Learned estimates of DFT results for possibly hypothetical materials

Calculations on cubic double perovskite Ba2ZnWO6 with ML-DFT-r2SCAN yield an electron band mass of 1.73 m_0.
With ML-r2SCAN+U, we obtain for PdWF6 [R-3] an electron band mass of 12.3 m_0.
With ML-r2SCAN+U, we obtain for Mn3S2Nb(PO4)6 [C2/c] an electron band mass of 16.3 m_0.
With ML-DFT-r2SCAN, we obtain for Y2Ag3ScS6 [C2/m] an electron band mass of 1.04 m_0.
With ML-r2SCAN+rVV10, we obtain for AgPaSe3 [C2/m] an electron band mass of 10.2 m_0.
With ML-r2SCAN+U, we obtain for Sr3FeRhO6 [R-3c] an electron band mass of 20.2 m_0.
Calculations on Al6IrO12 [R-3] with ML-DFT-r2SCAN yield an electron band mass of 8.9 m_0.
With ML-r2SCAN+rVV10, we obtain for C22H28S2Se4 [P-42c] an electron band mass of 2.8 m_0.
With ML-r2SCAN+rVV10, we obtain for Hg(SbF6)F [P21/c] an electron band mass of 0.60 m_0.
Calculations on Na2MgF4 [Pnma] with ML-DFT-r2SCAN yield an electron band mass of 0.58 m_0.
Calculations on Rb3La4CuTe2Se6 [P-1] with ML-r2SCAN+rVV10 yield an electron band mass of 0.86 m_0.
Calculations on C8H6Br4 [P-1] with ML-r2SCAN+rVV10 yield an electron band mass of 2.63 m_0.